Rough figures, taken from calculations and perturbed at random

approximate HSE06 run on rhombohedral LaAlO3 [R-3c], Mg on Al's site next to a vacancy of O finished: E(+2/+1) − E_VBM = 0.28 eV
approximate HSE06 run on wurtzite AlN, Zn on Al's site next to a vacancy of N finished: thermodynamic -1/-2 level above the valence band = 4.61 eV
approximate HSE06 run on monoclinic HfO2 [P21/c], In_Hf-Sn_Hf complex finished: ε(0/-1) − E_V = 0.86 eV
approximate r2SCAN run on 4H-SiC, B on Si moving with a neighbouring V_Si, q = -2, unpaired electrons: 3 finished: migration enthalpy (within the (0 0 1) plane) = 3.43 eV
approximate HSE06 run on β-Ga2O3, Hf_Ga-V_Ga pair (remark: the host may rearrange around Hf_Ga–v_Ga(+1); Hf_Ga–v_Ga can rearrange into a lower defect; v_Ga(+2) can rearrange into a lower defect; the host may rearrange around v_Ga(+2); v_Ga can rearrange into a lower defect) finished: pair binding energy for a Fermi level at the host's own trapped hole's level = -1.13 eV
approximate HSE06 run on bulk hexagonal BN, 1NN complex of substitutional O on the N site with Si at a site normally held by B finished: thermodynamic +2/+1 level above the valence band = 1.92 eV
approximate HSE06 run on Si-I, extra, interstitial hydrogen atom beside palladium on the silicon site finished: 0/-1 charge-state transition energy above the VBM = 0.88 eV
approximate r2SCAN run on ZrO2, +2 state of the interstitial Mo atom, monoclinic, unpaired electrons: 2 (remark: In HSE06 the form with 0 unpaired electrons is 0.13 eV lower, and its own barrier is 3.35 eV) finished: migration barrier (along [1 0 1]) = 2.95 eV
approximate HSE06 run on InGaZnO4 [P2/m], Mg_Zn substitutional defect paired with the F interstitial at nearest-neighbour distance, an ordered alloy (remark: Mg_Zn–F_i(+1) can rearrange into a lower defect; Mg_Zn–F_i can rearrange into a lower defect; the host may rearrange around Mg_Zn–F_i(+1); F_i(+1) can rearrange into a lower defect; F_i can rearrange into a lower defect) finished: defect-pair binding energy for Mg_Zn(0) + F_i(+1) → Mg_Zn–F_i(+1) = -0.16 eV
approximate HSE06 run on α-Al2O3, nearest-neighbor pair of a H_i interstitial and a N atom occupying an O site finished: energy released by the reaction N_O(0) + H_i(+1) → N_O–H_i(+1) = 0.4 eV
approximate HSE06 run on diamond, Be-on-C substitution directly beside the Be-on-C substitution finished: energy of the +1/0 transition below the conduction band bottom = 4.86 eV
approximate HSE06 run on wurtzite GaN [P63mc], F_N substitution finished: transition level above valence band (+2/0) = 2.31 eV
approximate r2SCAN run on BAs [F-43m], -2 state of Sn_B with a neighbouring V_B, zinc-blende (remark: The r2SCAN search in 216 sites also met a path whose top is at only about 3.6 eV) finished: migration barrier (in all three dimensions) = 3.68 eV
approximate HSE06 run on Hf0.5Zr0.5O2 in hafnia's polar orthorhombic form, with Hf and Zr in alternate (001) planes, silicon in place of one hafnium atom next to an oxygen atom at an interstitial site (remark: some electrons of Si_Hf–O_i(-4) may be the host's own; Si_Hf–O_i(-4) may not be converged; some electrons of Si_Hf(-2) may be the host's own) finished: binding energy of the complex formed via Si_Hf(-2) + O_i(-2) → Si_Hf–O_i(-4) = 0.44 eV
approximate r2SCAN run on Si3N4, +2 state of the interstitial Ti atom, β-phase, unpaired electrons: 2 finished: activation energy for migration (along [0 0 1]) = 1.19 eV
approximate HSE06 run on rutile GeO2 [P42/mnm], nearest-neighbor pair of Si substituting for Ge and Sb replacing a Ge atom finished: binding energy when E_F lies at the conduction band's bottom = 0.18 eV